# Neural-network predictions for known or invented materials (not calculations)

Compound; Symmetry; Case; Theory; Result
Mn2Fe10SbAs7; R3; -; ML-r2SCAN meta-GGA; shear modulus of elasticity 42.8 GPa
(101) Co2MnFeS4 surface; I-4; -; ML-r2SCAN+rVV10; surface energy per unit area 0.86 J/m²
(010) AlAs3O9 surface; P21/c; from the bulk band edges; ML-HSE06 hybrid DFT; valence band maximum below the vacuum level 10.81 eV
C17H12F2FeO; P3m1; -; ML-r2SCAN+rVV10; estimated band-gap energy 2.93 eV